Estimated by a model fitted to DFT

compound & functional & remark & work of separation [J/m²] \\
\hline
rhodium(111) [Fm$\bar{3}$m] grown on Sc$_{3}$InN(100) [Pm$\bar{3}$m] & ML-predicted r2SCAN+rVV10 & - & 4.22 \\
P-421c Pd4S(001) on Pnma Sb2S3(100) & ML-predicted r2SCAN+rVV10 & this method failed a lab check: work of separation & 1.68 \\
ZrMo$_{2}$(110) [Fd$\bar{3}$m] grown on aluminum nitride (11$\bar{2}$0) [P6$_{3}$mc] & ML-predicted r2SCAN+rVV10 & this method failed a lab check: work of separation & 2.67 \\
gadolinium aluminate (001) [Pnma] grown on lanthanum gallate (001) [Pnma] & ML-predicted r2SCAN+rVV10 & - & 3.3 \\
MnPd(001) [P4/mmm] grown on Pt$_{2}$Te$_{3}$(0001) [R$\bar{3}$m] & ML-predicted r2SCAN+rVV10 & - & 1.67 \\
Fm-3m Tl2PtCl6(100) on Fm-3m SrS(100) & ML-predicted r2SCAN+rVV10 & - & 0.32 \\
InGaN$_{2}$(010) [Pmc2$_{1}$] [wurtzite (10-10)] grown on tin tungstate (010) [Pnna] & ML-predicted r2SCAN+rVV10 & - & 0.98 \\
I4/mmm Y2BiO2(001) on P42/mnm V8N(100) & ML-predicted r2SCAN+rVV10 & - & 3.04 \\
P63/m Ti3Se4(10-10) on P4/nmm NdOCl(001) & ML-predicted r2SCAN+rVV10 & this method failed a lab check: work of separation & 0.53 \\
Y$_{5}$Ge$_{3}$(0001) [P6$_{3}$/mcm] grown on strontium chloride (111) [Fm$\bar{3}$m] & ML-predicted r2SCAN+rVV10 & this method failed a lab check: work of separation & 0.81 \\
PrMg(110) [Pm$\bar{3}$m] grown on ScPt(110) [Pm$\bar{3}$m] & ML-predicted r2SCAN+rVV10 & - & 2.12 \\
potassium niobate (100) [Amm2] grown on La$_{2}$GeI$_{2}$(0001) [R$\bar{3}$m] & ML-predicted r2SCAN+rVV10 & - & 0.26 \\
P-4m2 InGaSb2(100) [zincblende (110)] on P-3m1 MgCl2(0001) & ML-predicted r2SCAN+rVV10 & - & 0.16 \\
Al(111) on WO3(−101) (monoclinic tungsten trioxide structure) & ML-predicted r2SCAN+rVV10 & this method failed a lab check: a work of adhesion's change between two substrates & 1.18 \\
P4/mmm TiAl(110) on Fm-3m Rb2O(111) & ML-predicted r2SCAN+rVV10 & this method failed a lab check: work of separation & 0.43 \\
F-43m CdS(111)A on R-3m Ba2NF(01-12) & ML-predicted r2SCAN+rVV10 & - & 1.23 \\
MgAl$_{2}$Se$_{4}$(0001) [R$\bar{3}$m] grown on indium monoselenide (0001) [R3m] & ML-predicted r2SCAN+rVV10 & - & 0.25 \\
iridium(111) [Fm$\bar{3}$m] grown on SrCaSi(001) [Pnma] & ML-predicted r2SCAN+rVV10 & this method failed a lab check: work of separation & 3.31 \\
MgPd(110) [Pm$\bar{3}$m] grown on titanium carbide (100) [Fm$\bar{3}$m] & ML-predicted r2SCAN+rVV10 & - & 1.9 \\
Ti$_{2}$AlC(0001) [P6$_{3}$/mmc] grown on zirconium monosilicide (010) [Cmcm] & ML-predicted r2SCAN+rVV10 & - & 4.31 \\
dititanium carbide (100) [Fd$\bar{3}$m] grown on holmium monosulfide (100) [Fm$\bar{3}$m] & ML-predicted r2SCAN+rVV10 & - & 1.83 \\
divanadium carbide (111) [Pbcn] grown on hafnium oxide (11$\bar{1}$) [P2$_{1}$/c] & ML-predicted r2SCAN+rVV10 & this method failed a lab check: work of separation & 2.77 \\
magnesium(10$\bar{1}$0) [P6$_{3}$/mmc] grown on boron subarsenide (10$\bar{1}$1) [R$\bar{3}$m] & ML-predicted r2SCAN+rVV10 & this method failed a lab check: work of separation & 2.55 \\
CaAg(001) [Cmcm] grown on zinc selenide (110) [F$\bar{4}$3m] & ML-predicted r2SCAN+rVV10 & this method failed a lab check: work of separation & 1.24 \\
Zr$_{3}$AlN(001) [Cmcm] grown on bismuth oxyselenide (101) [I4/mmm] & ML-predicted r2SCAN+rVV10 & this method failed a lab check: work of separation & 2.48 \\
cerium(111)/palladium monosilicide (111) (MnP structure) interface & ML-predicted r2SCAN+rVV10 & this method has passed no lab check, and failed one on pairs that react & 2.95 \\
ditungsten carbide (010) [Pbcn] grown on Nb$_{2}$B$_{3}$(010) [Cmcm] & ML-predicted r2SCAN+rVV10 & - & 4.79 \\
F-43m BN(100) on R-3c Ga2O3(01-12) & ML-predicted r2SCAN+rVV10 & - & 4.35 \\
silicon carbide (100) [F$\bar{4}$3m] grown on silicon diselenide (010) [Ibam] & ML-predicted r2SCAN+rVV10 & - & 2.95 \\
diyttrium carbide (0001) [R$\bar{3}$m] grown on Pd$_{2}$B(110) [Pnnm] & ML-predicted r2SCAN+rVV10 & - & 2.97 \\
P-3m1 Ni2In3(0001) on R-3m Al4C3(0001) & ML-predicted r2SCAN+rVV10 & this method failed a lab check: work of separation & 0.83 \\
niobium monoxide (100) [Pm$\bar{3}$m] grown on bismuth phosphate (10$\bar{1}$0) [P3$_{1}$21] & ML-predicted r2SCAN+rVV10 & this method failed a lab check: work of separation & 2.05 \\